Estimates, from a fitted model

ML-estimated lattice constant c [Å]
AlFO (R-3m, rhombohedral) = 9.98
TiGeBi (P4/nmm, tetragonal) = 8.62
CaLaPO (P4/nmm, tetragonal) = 13.79
Zr5Ga3 (P63/mcm, hexagonal) = 5.81
chalcopyrite CdSiSb2 = 11.50
LaErGa (P63/mmc, hexagonal) = 10.25
HDySe2 (R-3m) = 15.16
Co2CrO2 (I4/mmm, tetragonal) = 9.61
K6CoO4 (P63mc, hexagonal) = 8.43
Nb6TlI11 (P6322, hexagonal) = 11.27
Cs2Zr(BO3)2 (R-3m, rhombohedral) = 20.10
K2Ge2O3 (R-3m, rhombohedral) = 13.23
Eu2Ba3H2O5 (I4/mmm, tetragonal) = 14.07
VSnP2O9 (P4/ncc) = 8.58
CrAu2 (I4/mmm, tetragonal) = 6.42
CuAlSSe4 (I-4, tetragonal) = 8.91
ErInMo (P-62m) = 5.54
MoBi8Pt (P-31c, trigonal) = 8.39
CsCrMnF6 (P321) = 7.40
Li2BiF6 (P-3m1, trigonal) = 6.17
SmHg2In2 (P4/nmm) = 8.04
EuCoSn (P-62m, hexagonal) = 5.07
CaZnCl4 (I4/mcm, tetragonal) = 11.25
ZrS0.98Se1.02 (P-3m1) = 6.21
CsLu6CF12 (R-3, rhombohedral) = 15.03
Rh0.67Cr0.33O2 (P42/mnm, tetragonal) = 6.35
Rb3Cr2F9 (P63/mmc, hexagonal) = 8.73
Tl2ZnSiTe4 (I-42m, tetragonal) = 7.35
Na2Sn3H8 (R3m) = 13.29
Ca3CoIr2O9 (P63/mmc, hexagonal) = 10.40
Ce2Pd2.4Mg0.6 (P4/mbm, tetragonal) = 5.12
Nd(TaAu)2 (P4/nmm) = 9.43